Estimates, from a fitted model

Columns: ML-estimated lattice parameter a [angstroms]; ML-estimated formation enthalpy [eV per atom]; ML-estimated thermal conductivity [W/(m K)]; ML-estimated volume per atom [Å³ per atom]
PdF (Fm3̄m): 4.163 -0.96 31.5 13.4
Rb₂Si₂Pb₂O₇ (P3̄): 6.099 -2.33 1.37 17.5
Ce₂Al₁₅Ni₃ (P6₃/mcm): 7.79 -0.45 28.1 17.4
Ba₃CdPdO₆ (R3̄c): 10.20 -2.13 1.20 16.0